Approximate values from a learned model:

Calculations on a Sb(0001) contact to MoS2 monolayer with ML-r2SCAN+rVV10 with HSE06 band edges (remark: this method failed a lab check) yield an n-type SBH of 0.21 eV.